(001) MnSiF₆·4H₂O surface [No. 14], from the bulk band edges
functional: ML-HSE06
E_vac − E_VBM: 7.31 eV

Sr3MgO4 [Cmmm], F on O's site, in the growth that favours it most
functional: ML-r²SCAN with HSE06 band edges
remark: further charges may be stable
defect formation energy at mid-gap: -1.03 eV